Task: estimate the ML-r²SCAN+rVV10 and HSE06 result for C4H8Cl2AsO2 in C2/c.
Answer: electronic permittivity 2.81

Q: What does ML-HSE06 give for SnMg2S4 in I-4c2?
A: The electronic permittivity is 4.39.

Task: estimate the ML-r2SCAN result for TlN3S3 in Fddd.
Answer: electronic permittivity 4.54

Q: What does ML-HSE06 give for ZrLaBO5 in P3_121?
A: The electronic permittivity is 3.73.

Task: estimate the ML-r2SCAN result for CsNbO3 (caesium niobate) in P4mm.
Answer: electronic permittivity by r2SCAN 3.95

Task: estimate the ML-r2SCAN result for CaGeTeS6 in P-31c.
Answer: electronic permittivity 7.28

Task: estimate the ML-HSE06 result for MoSc2O6 in P321.
Answer: electronic permittivity 4.89

Q: What does ML-r2SCAN give for Nb6Mg3Se11 in P-3m1?
A: The electronic permittivity by r2SCAN is 12.0.